formula  symmetry  method  Debye-averaged speed of sound [km/s]
La$_8$MnIr$_4$  R$\bar{3}$m, no. 166  ML-r2SCAN  1.60
Sr3Nb12CuAg3Pd3  Pmmm  ML-r2SCAN  2.47
Be$_3$Mo$_2$  R$\bar{3}$m, no. 166  ML-r2SCAN  5.06
Ag$_3$Hg  Amm2, no. 38  ML-r2SCAN  1.57